Output of a DFT surrogate (not calculations):

When the Na$_{2}$O(111) (antifluorite type)–Fe(110) interface is calculated with ML-r2SCAN+rVV10 with HSE06 band edges, the n-SBH is 2.42 eV.
When Li6H8N2O4 (space group P21/c) is calculated with ML-DFT-HSE06, the estimated energy band gap is 6.05 eV.
When a (001)-oriented surface of monoclinic Ac$_{2}$TlNaTe$_{4}$ (space group P2/m) is calculated with an ML model of the study of adsorption in HSE06+D4 (starting from r2SCAN's structures), the adsorption energy ΔE_H calculated with HSE06+D4 is 1.34 eV.
We ran ML-DFT-r2SCAN on the (001) surface of Si16Ni3Mo8As24S21 (space group P1) and found that its E$_{vac}$ − E$_{F}$ is 5.40 eV.